Estimated by a model fitted to DFT

Q: What does surrogate HSE06 hybrid DFT give for the La_O–Fe_i center in rhombohedral AlLaO3?
A: The binding energy of the complex for La_O[0] + Fe_i[+] ⇌ (La_O–Fe_i)[+] (isolated defects minus complex) is 1.01 eV.

Q: What does surrogate r2SCAN meta-GGA give for Hf-vacancy-assisted migration of Hf-site Be in orthorhombic HfO2 (Pca2_1, orthorhombic) (polar orthorhombic, 6- charge state)?
A: The migration barrier is 1.82 eV.

Task: estimate the ML-HSE06 hybrid DFT result for the Al_Si–K_C center in 4H-SiC (remark: shallow levels aren't counted).
Answer: transition level ε(-/0) measured from the VBM 1.86 eV

Task: estimate the surrogate HSE06 hybrid DFT result for the Y_Ga–Na_i center in monoclinic ZnGaInO4 (P2/m, monoclinic) (long-range-ordered alloy).
Answer: binding energy of the complex for neutral defects (isolated defects minus complex) 0.11 eV

Task: estimate the ML-predicted HSE06 hybrid DFT result for the Cl_i–O_i center in Si.
Answer: binding energy of the complex for neutral defects (isolated defects minus complex) 0.65 eV

Task: estimate the ML-estimated r2SCAN meta-GGA result for Co migration by the interstitial mechanism in Sc2O3 (Ia-3) (bixbyite, charge 0).
Answer: migration barrier 0.96 eV

Q: What does estimated HSE06 hybrid DFT give for a B-on-Y substitution paired with the vanadium interstitial in cubic Y2O3 (Ia-3, cubic)?
A: The binding energy of the complex for B_Y[0] + vanadium_i[0] ⇌ (B_Y–vanadium_i)[0] (isolated defects minus complex) is 1.67 eV.

Q: What does ML-estimated HSE06 hybrid DFT give for the Zn_Ge–Zr_Ge center in Ge?
A: The binding energy of the complex for Zn_Ge[2-] + Zr_Ge[0] + 2 h⁺ ⇌ (Zn_Ge–Zr_Ge)[0] (isolated defects minus complex) is 0.41 eV.

Task: estimate the ML-HSE06 hybrid DFT result for the Sn_Hf–Vac_O center in hafnon (HfSiO4).
Answer: binding energy of the complex for Sn_Hf[0] + Vac_O[2+] ⇌ (Sn_Hf–Vac_O)[2+] (isolated defects minus complex) 0.31 eV

Task: estimate the estimated HSE06 hybrid DFT result for the I_As–S_As center in CuAu-I ordered In0.5Ga0.5As (P-4m2, tetragonal) (long-range-ordered alloy).
Answer: binding energy of the complex for I_As[2+] + S_As[+] ⇌ (I_As–S_As)[3+] (isolated defects minus complex) -0.54 eV

Task: estimate the ML-estimated HSE06 hybrid DFT result for the Si_Zn–Cu_i center in ZnO.
Answer: binding energy of the complex for Si_Zn[2+] + Cu_i[+] ⇌ (Si_Zn–Cu_i)[3+] (isolated defects minus complex) -1.01 eV

Task: estimate the ML-predicted HSE06 hybrid DFT result for Be on C's site next to F on C's site in C (Fd-3m).
Answer: binding energy of the complex for Be_C[2-] + F_C[0] ⇌ (Be_C–F_C)[2-] (isolated defects minus complex) 3.62 eV